A machine-learned model estimated all of the following values to approximate the stated functional; they are not calculations or measurements. Some random noise has been added.

With exchange and correlation described by ML-estimated HSE06, the total binding energy (neutral cluster relative to all its separate neutral parts, positive if bound) for the Ge3V complex in Si is about 1.2 eV.
Within ML-estimated HSE06, the neutral-state binding energy for a complex of substitutional Hf and Be occupying one Ge site at nearest-neighbour separation in Ge comes to 0.92 eV.
Entry for an interstitial Cl atom added to a complex of one vacancy and two Ga on adjoining lattice sites in germanium: ML-estimated HSE06 sequential binding energy (energy with which the preformed neutral cluster holds one further neutral interstitial) = about 4.03 eV.
The ML-estimated HSE06 prediction for the total complex binding energy (summed formation energies of the neutral constituents minus that of the neutral cluster) of a vacancy whose nearest neighbours include one Sn and three Mg in Si (Fd-3m) is 5.9 eV.
This section concerns the nearest-neighbour configuration of the O interstitial and substitutional N on the Ge site in germanium (remark: all defects neutral), whose defect-defect binding energy in ML-estimated HSE06 is 1.6 eV.
With the ML-estimated HSE06 functional, the interstitial binding energy (relative to the existing neutral cluster and a distant neutral interstitial, positive if bound) for a single Pd interstitial attached to a monovacancy with one Se substituted in its first shell in Si works out to 3.52 eV.
Method: ML-estimated HSE06; property: interstitial trapping energy (energy before capture minus energy after, neutral charge states throughout); structure: a single InV defect in Ge (Fd-3m) with a single Mo interstitial attached; value: about 2.7 eV.
Within ML-estimated HSE06, the pair binding strength (energy by which the neutral pair lies below its separate neutral constituents) for an interstitial Mn atom and the Cr_Si substitutional defect in adjacent positions in the SiGe, ordered as zinc blende (the real alloy is random) lattice comes to 2.3 eV.
The neutral-interstitial binding energy that ML-estimated HSE06 assigns to the complex formed when C at an interstitial site joins a vacancy decorated with two Sn on adjacent substitutional sites in Ge (Fd-3m) is 4.0 eV.
For the binding energy (drop in energy from two distant neutral defects to one neutral pair) of interstitial Ta adjacent to Ag occupying one Ge site in SiGe, ML-estimated HSE06 yields 2.46 eV.
The pair stabilization energy (energy saved by combining two neutral defects into a neutral complex) for a single Cr interstitial next to interstitial Pd in SiGe (F-43m), according to ML-estimated HSE06, is about 1.0 eV.
As for the vacancy-dopant cluster ZnC3V in silicon, the total binding energy (fully separated minus clustered, neutral charge states throughout) with ML-estimated HSE06 comes out at 3.1 eV.
We report the ML-estimated HSE06 pair dissociation energy (energy needed to split the neutral pair into isolated neutral defects) for an interstitial Pd atom and the Zn interstitial side by side in germanium as 0.94 eV.
